crystal, symmetry, case, method, remark, result
tetragonal VLi₄Rb₂SbS₈, P4̄2m, -, ML-r2SCAN+rVV10, -, "lattice contribution to the thermal conductivity at 300 K (directional average, single isotope per element, r2SCAN + BTE) 0.7 W/(m K)"
amorphous SiO2/HfO2 with an oxide layer of 50% Ca and 50% P, -, -, ML-r2SCAN, a learned potential made the glass; this method failed a lab check; the HfO2 is largely crystalline, gate threshold voltage shift -0.56 V
rhombohedral Ga₂MgTe₄, R3̄m, -, ML-r2SCAN+rVV10, without LO-TO splitting, ω_max(Γ) 279 cm^-1
tetragonal Ni₁₄FeW, P4/mmm, -, ML-r2SCAN, -, electrical resistivity at 300 K 24 uOhm cm
a-HfO₂-Y₂O₃-B₂O₃ (molar ratio 64.9:26.4:8.8), -, -, ML-r2SCAN+rVV10, a learned potential made the glass, mass density ρm 7.1 g cm⁻³
triclinic Bi₂AgS₃Br, P1, -, ML-r2SCAN, -, effective mass (holes) 0.9 m₀
amorphous La38Al32Sc30 oxide, -, -, ML-r2SCAN+rVV10, a learned potential made the glass, formation energy per atom -3.6 eV/atom
tetragonal BeLi₃Na₃O₄, P4₂/nmc, C_O, "an ML model of the study of a defect (r2SCAN+rVV10, against HSE06's band edges)", further charges may be stable, "formation energy of the defect with the Fermi level at mid-gap, under growth conditions that favour it 4.3 eV"
orthorhombic V₂TaC₂, Fddd, -, ML-r2SCAN, -, electrical resistivity at 300 K 33 uOhm cm
amorphous Si65H25O10 at 2.113 g/cm³, -, -, ML-r2SCAN, a learned potential made the glass, static dielectric constant ε0 11
"MgTe–InSb heterointerface, pseudomorphic on CdTe(001)", -, -, ML-HSE06+SOC, this method failed a lab check, conduction band offset of InSb with respect to MgTe -1.3 eV
film of largely disordered W₃Ba on a-Al₂O₃, -, -, ML-r2SCAN, a learned potential made the glass; this method failed a lab check, metal gate effective work function 3.2 eV
WGe₂–Ga₂AsSb (001) interface, -, -, ML-r2SCAN, -, γ_int 1.2 J m-2
film of TiAl on a-HfSiO₄, -, -, ML-r2SCAN, a learned potential made the glass, unrelaxed work of separation 1.6 J m-2
CeBN2, P-1, Si on N's site, ML-r2SCAN with HSE06 band edges, further charges may be stable, charge-state transition level (-/0) referenced to the VBM 1.1 eV
"film of crystalline Zr₃Si on a-Al₂O₃, with 7 interfacial O atoms per nm²", -, -, ML-r2SCAN, a learned potential made the glass; this method failed a lab check, metal gate effective work function 3.5 eV
tetragonal Au₂La₃, I4/mmm, (001) slab, ML-r2SCAN, -, electron work function 3.3 eV
monoclinic Zr₂Se₃, C2/c, (001) slab, ML-r2SCAN+rVV10, -, electron work function 3.6 eV
monoclinic ZrO₂ (zirconium dioxide), P2₁/c, Si_Zr, ML-r2SCAN, further charges may be stable, charge-state transition level (0/+) referenced to the VBM 0.8 eV
monoclinic LuBaLiS₃, C2/m, -, ML-r2SCAN, -, effective mass (holes) 1.0 m₀
orthorhombic Li₂S₂O₇, Pnma, -, ML-r2SCAN, -, effective mass (holes) 8 m₀
orthorhombic SrSi (strontium monosilicide), Cmcm, -, ML-r2SCAN, -, shear modulus G 34 GPa
Ti-ended 211 MAX-structured Ti₂SnC (0001) with a Sr (111) overlayer, -, -, ML-r2SCAN+rVV10, this method failed a lab check, separation work 2.0 J m-2
Cu2InPb2, P4/nmm, -, ML-r2SCAN, -, enthalpy of formation 0.1 eV/atom
zircon-structured YVO₄ (110) with a Cu (111) overlayer, -, -, ML-r2SCAN+rVV10 with HSE06 band edges, -, Schottky barrier to the conduction band 0.3 eV
a-Te₇₄Ge₁₄Sb₆S₆, -, -, ML-r2SCAN with HSE06's shift, a learned potential made the glass; this method failed a lab check, predicted band gap energy by the Tauc method 0.6 eV
monoclinic V₂O₁₁Mo₂, P2₁/c, -, ML-r2SCAN, -, enthalpy of formation -2.2 eV/atom
amorphous Ga5Ge36Se11Te22S26, -, -, ML-r2SCAN+D3, a learned potential made the glass, predicted bandgap energy with band tails omitted 1.4 eV
amorphous Si74Ga15In11 oxide, -, -, ML-r2SCAN, a learned potential made the glass, static dielectric constant ε0 5.3
"P3̄m1 BaZn₂N₂ (0001) covered by P4/nmm LaSF (001), fit 2", -, -, ML-r2SCAN+rVV10 with HSE06 band edges, -, valence band offset of LaSF with respect to BaZn₂N₂ -1.9 eV
triclinic Hg₅Sb₃P₂S₅, P1̄, (011̄) slab, ML-r2SCAN+rVV10, -, valence band maximum below the vacuum level 5.3 eV
orthorhombic CuSe₂O₅ (copper diselenite), Pbcn, -, ML-r2SCAN, -, static relative permittivity 9